Estimates, from a fitted model

Columns: ML-estimated phonon thermal conductivity [W/(m K)]; ML-estimated formation enthalpy [eV/atom]; ML-estimated thermal conductivity [W m⁻¹ K⁻¹]
ordered In0.25Al0.75P, 22 -0.65 18
CsLi2As (Pmmn), 1.2 -0.66 2.0
AgAs2, 0.72 0.01 4.0
AgLaSe2 (Fm-3m), 0.9 -1.49 0.9
Mn4P4Zn6Sr5Sb6, 2.1 -0.68 1.8
Be0.98Te0.8Os4Rh11.28, 6.5 -0.06 33
CoNiSb2, 4.5 -0.26 27
NaLaGa4S8, 1.5 -1.26 1.0
Ag3As7Sn, 0.9 -0.02 1.0
Ge0.891Sn0.099Ti0.02Te, 1.2 -0.22 1.2
Ga2.9FeGe0.1, 2.5 -0.20 3.4
Yb0.94Cr2.4Fe1.6Sb12.07, 1.3 -0.18 1.5
GeIn3SbS7 (P-3m1), 1.1 -0.59 0.8
SrHg2Sb2 (P-3m1), 0.78 -0.43 1.0
VLa3(CoAs)8, 3.6 -0.68 7.1
Sb6RuRh, 2.4 -0.29 2.8
NbFe2Se4, 2.6 -0.63 1.5
BaCuS2, 1.2 -1.33 1.1
ordered Nb5Al1.5In0.5Ru, 7.6 -0.28 9
NdBIr, 6.3 -0.69 10
Yb0.752Ca0.188Fe4Sb12.07, 1.2 -0.19 1.5
SbAsNi3, 2.8 -0.31 19
Li2Gd2Sb2Te9, 0.8 -0.82 1.2
BaCd2Ca2P6Co4, 4.5 -0.75 13
Ti0.94Al0.06S2, 2.1 -1.44 4.5
Ta0.7938V0.0162RhSb, 3.1 -0.48 3.1
In0.89Rh4Sb6.01Ge6.01, 3.1 -0.35 3.5
Cu0.003Ag0.007Bi2S3, 1.0 -0.30 0.8
KNiO6, 4.1 -0.63 2.9
Ge0.15Si0.85BiTe3, 0.63 -0.20 0.67
NaCa4SbP2, 1.8 -1.11 2.1